Q: What does ML-r²SCAN+rVV10 give for AlSnAsO₄ (space group Amm2)?
A: The hole effective mass is 1.06 mₑ.

Task: estimate the ML-DFT (r2SCAN) result for RuW on an a-Al₂O₃ substrate (remark: a learned potential made the glass).
Answer: W_sep (unrelaxed) 2.03 J m-2

Task: estimate the ML-DFT (r2SCAN) result for Co₂Te₂O₉ (space group R-3c).
Answer: compression modulus 188 GPa

Task: estimate the ML-r²SCAN+rVV10 with HSE06 band edges result for hexagonal gallium nitride (11-20) on ferric oxide (01-12), fit 2.
Answer: hole barrier from GaN into Fe₂O₃ 0.29 eV

Task: estimate the ML-r²SCAN+U result for Cu₅Po₂Rh₂O₁₂ (space group Pmmn).
Answer: formation energy from the elements -0.89 eV atom⁻¹

Q: What does ML-DFT (r2SCAN) give for Hf₁₆Ni₇ReO₃₂ (space group Cm)?
A: The estimated band-gap energy is 0.28 eV.

Task: estimate the ML-DFT (r2SCAN) result for Y₂Ru₂Ga₂C (space group C2/m).
Answer: plasma energy 3.34 eV

Task: estimate the ML-DFT (r2SCAN) result for Hg3Si on amorphous HfO2 (remark: a learned potential made the glass; this method failed a lab check).
Answer: Φ_m,eff 3.95 eV